# Machine-learning estimates for known or invented materials

When a (100)-oriented CaSc₂O₄ surface in No. 62 is calculated with ML-r2SCAN meta-GGA, the occupied surface-state level above the bulk VBM is 0.187 eV. When a (022̄1)-oriented BaTi(PO₄)₂ surface in No. 164 is calculated with ML-r2SCAN meta-GGA, the occupied surface-state level above the bulk VBM is 0.72 eV. We ran ML-r2SCAN meta-GGA on a (111̄)-oriented Ag₄As₂S₇ surface in No. 15 and found that its occupied surface-state level above the bulk VBM is 0.192 eV. We ran ML-r2SCAN meta-GGA on a (101̄7)-oriented ScGaO₃ surface in No. 167 and found that its occupied surface-state level above the bulk VBM is 0.417 eV. When a (100)-oriented Ti₂₄Ta₂O₅₃ surface in No. 5 is calculated with ML-r2SCAN+U, the occupied surface-state level above the bulk VBM is 0.195 eV. When a (001)-oriented BaSnN₂ surface in No. 129 is calculated with ML-r2SCAN meta-GGA, the occupied surface-state level above the bulk VBM is 0.115 eV. We ran ML-r2SCAN meta-GGA on a (101)-oriented Ca₃BiN₃ surface in No. 63 and found that its occupied surface-state level above the bulk VBM is 0.185 eV. When a (100)-oriented Ra₂Ag₂SeSF₂ surface in No. 129 is calculated with ML-r2SCAN meta-GGA, the occupied surface-state level above the bulk VBM is 0.253 eV. We ran ML-r2SCAN meta-GGA on a (010)-oriented Sr₂Si₅P₈ surface in No. 31 and found that its occupied surface-state level above the bulk VBM is 0.249 eV. When a (100)-oriented Ca₂ZrO₄ surface in No. 65 is calculated with ML-r2SCAN meta-GGA, the occupied surface-state level above the bulk VBM is 0.172 eV. When a (211)-oriented ordered Mg₀.₇₅Cd₀.₂₅Se surface in No. 215 is calculated with ML-r2SCAN+rVV10, the occupied surface-state level above the bulk VBM is 0.438 eV. When a (103)-oriented ZnGeF₄ surface in No. 62 is calculated with ML-r2SCAN meta-GGA, the occupied surface-state level above the bulk VBM is 0.176 eV. When the (101) surface of Li3FeN2 in Cmce is calculated with ML-r2SCAN meta-GGA, the occupied surface-state level above the bulk VBM is 0.228 eV. We ran ML-r2SCAN+U on a (103)-oriented Zn₃V₄(PO₄)₆ surface in No. 2 and found that its occupied surface-state level above the bulk VBM is 0.277 eV. When a (101)-oriented LiTa₃O₈ surface in No. 14 is calculated with ML-r2SCAN meta-GGA, the occupied surface-state level above the bulk VBM is 0.86 eV. We ran ML-r2SCAN+rVV10 on the (010) surface of CsSbSe2 in P21/c and found that its occupied surface-state level above the bulk VBM is 0.156 eV.